Calculated results with some random noise added

approximate DFT-HSE06 gives an aluminum atom occupying a silicon lattice site next to a germanium atom occupying a silicon lattice site (Al_Si–Ge_Si) in 4H-SiC a pair binding energy (positive = bound) for p-type limit, EF = Ev of -0.23 eV.
approximate DFT-HSE06 gives gold interstitial migration in monoclinic HfO2 (-1 charge state) (remark: The r2SCAN search in 96 sites also met a path whose top is at only about 1.6 eV) an energy barrier for migration within the (1 0 0) plane of 2.1 eV.
approximate DFT-HSE06 gives an aluminum atom occupying a gallium lattice site next to the gallium vacancy (Al_Ga–V_Ga) in GaN a pair binding energy (positive = bound) for Al_Ga^0 + V_Ga^0 -> (Al_Ga-V_Ga)^0 of -0.54 eV.
approximate DFT-HSE06 predicts that an aluminum atom occupying a silicon lattice site next to a boron atom occupying a silicon lattice site (Al_Si–B_Si) in β-Si3N4 has a (0/−1) acceptor level above the valence band of 0.58 eV.
approximate DFT-HSE06 gives Li on Al's site next to Li on Al's site in wurtzite AlN [P63mc] (remark: Li_Al–Li_Al can rearrange into a lower defect) a pair binding energy (positive = bound) for Li_Al^-2 + Li_Al^-1 -> (Li_Al-Li_Al)^-3 of -0.1 eV.
approximate DFT-HSE06 predicts that a germanium atom occupying a silicon lattice site next to a sulfur atom occupying an oxygen lattice site (Ge_Si–S_O) in α-quartz SiO2 [P3221, No. 154] has a pair binding energy (positive = bound) for Ge_Si^0 + S_O^+1 -> (Ge_Si-S_O)^+1 of 0.64 eV.
approximate DFT-HSE06 gives substitutional platinum next to substitutional selenium (Pt_Si–Se_Si) in Si a pair binding energy (positive = bound) for Pt_Si^0 + Se_Si^+1 -> (Pt_Si-Se_Si)^+1 of 1.1 eV.